UOBi in P4/nmm | ML-r2SCAN | predicted band gap: 0.0 eV
Nb5NiZr3 in P63/mcm, (11-22) surface | ML-r2SCAN | surface energy: 2.1 J/m²